Surrogate-model predictions

surrogate r²SCAN predicts that migration of the N_{Pt}–V_{Pt} pair in fcc Pt [Fm3̄m] has a migration barrier of 0.96 eV.